Calculated results with some random noise added

Calculations on Ge at a site normally held by Al with the Y-on-Al substitution as its nearest neighbour in wurtzite AlN (P63mc) with approximate HSE06 (remark: the host may rearrange around Ge_Al–Y_Al(-2); some electrons of Ge_Al–Y_Al(-2) may be the host's own; a lower state of Ge_Al–Y_Al(-2) may be missing) yield a charge-conserving binding energy for Ge_Al(-1) + Y_Al(0) + e⁻ → Ge_Al–Y_Al(-2) of 0.16 eV. With approximate HSE06, we obtain for bismuth on the silicon site paired with a chlorine interstitial in c-Si a binding energy for E_F pinned at the conduction band's bottom of 0.59 eV. Calculations on Sc substituting for Hf as a nearest neighbour of one Sr atom in place of a host Hf atom in o-HfO2 (Pca21) with approximate HSE06 yield a pair binding energy for a Fermi level at mid-gap of -0.5 eV. With approximate HSE06, we obtain for the first-neighbour pair formed by F at a site normally held by O and the V_Al defect in alpha-Al2O3 (R-3c) (remark: v_Al can rearrange into a lower defect) a fixed-charge binding energy for F_O(+1) + v_Al(-1) → F_O–v_Al(0) of 1.57 eV.